The following values are all machine-learning estimates of the named functional's results, rather than calculations or measurements. Some random noise has been added.

Density functional theory with ML-estimated HSE06 hybrid DFT puts the binding energy of the complex (positive = bound) for neutral defects for Sr on Mg's site next to interstitial Zr in MgO (Fm-3m) at 0.8 eV.
The binding energy Eb for neutral pair from neutral constituents (positive means attraction) for C on Sn's site next to interstitial Na in alpha-SnO (P4/nmm), according to ML-estimated HSE06 hybrid DFT, is 1.8 eV.
[ML-estimated HSE06 hybrid DFT] The pairing energy (neutral defects, positive if bound) for the $\mathrm{V_{O}}$-$\mathrm{F_{O}}$ complex in C-type scandium(III) oxide is -0.8 eV.
Result for a $\mathrm{C_{O}}$-$\mathrm{H_{i}}$ pair in C-type yttrium sesquioxide, ML-estimated HSE06 hybrid DFT level, association energy (energy released on pairing) for neutral defects: 4.8 eV.
Method: ML-estimated HSE06 hybrid DFT; property: binding energy (positive if they attract) (between neutral defects); structure: the molybdenum-phosphorus pair (MoGa–PGa) in beta-gallia (#12); value: about -0.40 eV.
Method: ML-estimated HSE06 hybrid DFT; property: binding energy (positive if they attract) (between neutral defects); structure: Be on Ca's site next to Sc on Ca's site in CaF2 (Fm-3m); value: 1.4 eV.
For a pair made of a nitrogen interstitial and a phosphorus monovacancy in InP, ML-estimated HSE06 hybrid DFT gives the binding energy of the complex (positive means attraction) for neutral pair from neutral constituents as 3.8 eV.
With exchange and correlation described by ML-estimated HSE06 hybrid DFT, the pairing energy (neutral pair from neutral constituents, energy released on pairing) for a tellurium atom occupying an oxygen lattice site neighboring an interstitial niobium atom in anatase TiO₂ is about 0.72 eV.
Applied to a S_C-Ti_Si pair in zincblende SiC, ML-estimated HSE06 hybrid DFT gives the pair binding energy (isolated defects minus complex) for neutral pair from neutral constituents as 1.17 eV.
With ML-estimated HSE06 hybrid DFT, the pairing energy for neutral pair from neutral constituents (energy released on pairing) for the lithium-iron pair (Li_i–Fe_i) in wurtzite gallium nitride (P63mc, hexagonal) is 1.1 eV.
Next is the Hf interstitial complexed with S substituting for N (Hfᵢ–S_N) in wurtzite GaN (P6₃mc, #186), where ML-estimated HSE06 hybrid DFT puts the Eb for neutral defects (> 0 is attractive) at -0.20 eV.
Density functional theory with ML-estimated HSE06 hybrid DFT puts the complex binding energy for neutral pair from neutral constituents (positive means attraction) for the W<sub>i</sub>–Bi<sub>Sr</sub> pair in tetragonal strontium titanium oxide at about 1.5 eV.
The ML-estimated HSE06 hybrid DFT prediction for the pair binding energy for neutral defects (> 0 is attractive) of a nearest-neighbor Ta_Ga–F_i pair in beta-Ga2O3 is 4.4 eV.
Q: What is the ML-estimated HSE06 hybrid DFT binding energy E$_{b}$ for neutral defects (energy released on pairing) for a complex of a substitutional P impurity at the O site and a substitutional Se impurity at the O site in cassiterite (tin(IV) oxide)? A: about 0.7 eV.
ML-estimated HSE06 hybrid DFT | a N(Te)-Cr(Zn) pair in zinc blende ZnTe | binding energy (positive if they attract) (between neutral defects) | 2.30 eV
Density functional theory with ML-estimated HSE06 hybrid DFT puts the binding energy (positive if they attract) (between neutral defects) for a Se-for-N substitution next to an Y-for-Si substitution in β-silicon nitride (P6_3/m, hexagonal) at 6.0 eV.
